Ni(111) on top of Zr-terminated orthorhombic perovskite-type CaZrO$_{3}$(010) was studied in ML-r2SCAN+rVV10 with HSE06 band edges, where its electron barrier equals 2.45 eV.
amorphous Mo15Se74Te11 was studied in ML-r2SCAN (remark: a learned potential made the glass), where its static dielectric constant equals 12.6.